Machine-learning estimates, not calculations

compound	method	remark	work of separation [J/m²]
NbIr3(111) (Pm-3m) covered by rhodium(110) (Fm-3m)	estimated r²SCAN+rVV10	-	4.77
hafnium monosilicide (111)–CuPd(110) interface	estimated r²SCAN+rVV10	this method has passed no lab check, and failed one on pairs that react	3.58
I4/mcm V5Si3(101) on P63/mmc Mg(0001)	estimated r²SCAN+rVV10	-	2.23
Pm-3m Cu3Au(111) on P63/m LaBr3(10-10)	estimated r²SCAN+rVV10	this method failed a lab check: work of separation	0.44
tin telluride (110) (Fm-3m) covered by thulium(0001) (P63/mmc)	estimated r²SCAN+rVV10	this method failed a lab check: work of separation	2.18
YMg(110) (Pm-3m) covered by PtIn2(111) (Fm-3m)	estimated r²SCAN+rVV10	-	1.99
scandium nitride (100) (Fm-3m) covered by LaRh2(111) (Fd-3m)	estimated r²SCAN+rVV10	this method failed a lab check: work of separation	1.7
TaNi2(110) (I4/mmm) covered by iridium oxide (100) (P42/mnm)	estimated r²SCAN+rVV10	-	4.4
Co2FeAl(111) (Fm-3m) covered by titanium disilicide (001) (Fddd)	estimated r²SCAN+rVV10	-	4.43
iridium trifluoride (01-12) (R-3c) covered by tantalum disilicide (10-11) (P6422)	estimated r²SCAN+rVV10	this method failed a lab check: work of separation	2.33
LaMg3(111) (Fm-3m) covered by titanium hydride (101) (I4/mmm)	estimated r²SCAN+rVV10	-	1.52
P-62m TaN(11-20) on Ima2 Ba2In2O5(100)	estimated r²SCAN+rVV10	this method failed a lab check: work of separation	2.07